Estimates for ideal, clean interfaces

the Mg(0001)/BiGaO3(010) interface was studied in ML-r²SCAN+rVV10 (remark: this method failed a lab check: work of separation), where its interfacial work of separation equals 0.49 J m⁻².

Within ML-r²SCAN+rVV10, the NbGe2(10-10)/MnF2(110) interface (remark: this method failed a lab check: work of separation) is found to have an interfacial work of separation of 1.25 J m⁻².

Within ML-r²SCAN+rVV10, P21/c Ca3WO6(001) on Fm-3m NaCl(100) is found to have an interfacial work of separation of 0.97 J m⁻².

Within ML-r²SCAN+rVV10, Fd-3m TiW(111) [bcc (111)] on Fm-3m HoS(100) is found to have an interfacial work of separation of 2.35 J m⁻².